Estimates from a network trained on simulations for known or invented materials.

Cd$_{5}$OS$_{4}$ (I-4m2), at a temperature of 300 K | ML-r2SCAN | isotopically pure lattice thermal conductivity: 6.2 W m-1 K-1
Nb$_{6}$Zn$_{4}$GaSeN$_{13}$ (I-43m), at a temperature of 300 K | ML-r2SCAN | isotopically pure lattice thermal conductivity: 14.8 W m-1 K-1
Bi$_{2}$ZrS$_{5}$ (Cmcm), at a temperature of 300 K | ML-r2SCAN+rVV10 | isotopically pure lattice thermal conductivity: 1.89 W m-1 K-1
Sn$_{4}$Ge$_{3}$Pb$_{8}$Se$_{15}$ (P4/m), at a temperature of 300 K | ML-r2SCAN+rVV10 | isotopically pure lattice thermal conductivity: 0.67 W m-1 K-1
Li$_{4}$Sr$_{3}$P$_{4}$ (Immm) | ML-r2SCAN | mean κ$_{lat}$ at 300 K with no phonon–isotope scattering (r2SCAN phonon BTE): 2.80 W m-1 K-1
Li3VO4 (Pnma), at 300 K | ML-r2SCAN | isotopically pure lattice thermal conductivity: 11.9 W m-1 K-1
Ra3YInO6 (R-3c), at 300 K | ML-r2SCAN | isotopically pure lattice thermal conductivity: 3.8 W m-1 K-1
RbLaSe$_{4}$ (P4/nbm) | ML-r2SCAN+rVV10 | mean κ$_{lat}$ at 300 K with no phonon–isotope scattering (r2SCAN phonon BTE): 1.49 W m-1 K-1
Y2TeS2 (P1), at 300 K | ML-r2SCAN+rVV10 | isotopically pure lattice thermal conductivity: 2.95 W m-1 K-1
ZnInAsSe (Pmm2), temperature: 300 | ML-r2SCAN | mean κ$_{lat}$ at 300 K with no phonon–isotope scattering (r2SCAN phonon BTE): 10.1 W m-1 K-1
Cu$_{2}$O(SeO$_{4}$) (C2/c), at a temperature of 300 K | ML-r2SCAN+U | isotopically pure lattice thermal conductivity: 2.17 W m-1 K-1
ordered Bi$_{2}$Te$_{1.5}$S$_{1.5}$ (R3m), at a temperature of 300 K | ML-r2SCAN+rVV10 | isotopically pure lattice thermal conductivity: 1.62 W m-1 K-1